Be₂ZnTe₅As₂Se in P1̄, No. 2
functional: ML-r²SCAN and r²SCAN+rVV10
high-frequency dielectric constant: 11.0